RbFeF3 (#65), (1 1 1) surface / ML-r²SCAN+U / surface energy 0.48 J/m²
ThZn2 (#227), (1 1 0) surface / ML-r2SCAN / surface energy 1.30 J/m²
CuBa2Te3 (#44), (1 0 0) surface / ML-r²SCAN+rVV10 / surface energy 0.45 J/m²
ordered Hf0.25Ti0.75 (#5), (1 1 -1) surface / ML-r2SCAN / surface energy 2.03 J/m²
CdMnS (P213), (210) surface / ML-r²SCAN+rVV10 / surface energy 0.69 J/m²
Zr5TiN6 (#164), (0001) surface / ML-r2SCAN / surface energy 2.74 J/m²
HfZrO4 (I4/m), (001) surface / ML-r2SCAN / surface energy 1.15 J/m²
Sc3MgAl2 (#12), (1 3 1) surface / ML-r2SCAN / surface energy 1.27 J/m²
Se16O31 (#1), (0 0 1) surface / ML-r²SCAN+U / surface energy 0.20 J/m²
Ag6TeS2 (#15), (2 1 1) surface / ML-r²SCAN+rVV10 / surface energy 0.46 J/m²
Mg3GeN2 (#194), (10-11) surface / ML-r2SCAN / surface energy 1.16 J/m²
TcWO4 (#141), (1 1 1) surface / ML-r²SCAN+U+rVV10 / surface energy 1.49 J/m²
HoRh6GeSi3 (P-6m2), (0001) surface / ML-r2SCAN / surface energy 2.10 J/m²
Mg4Hf5GeO16 (#8), (2 2 -1) surface / ML-r2SCAN / surface energy 1.24 J/m²
Ca3SnTe4 (#123), (0 0 1) surface / ML-r²SCAN+rVV10 / surface energy 0.40 J/m²
MnFe3Si4 (R3), (2-1-16) surface / ML-r2SCAN / surface energy 2.01 J/m²